Estimates from a network trained on simulations for known or invented materials (not first-principles results).

[ML-r2SCAN+rVV10 shifted to the HSE06 gap] Ga2TeSe (space group Cm): efficiency of an ideal solar cell 0.5 μm thick by direct absorption = 23.2 %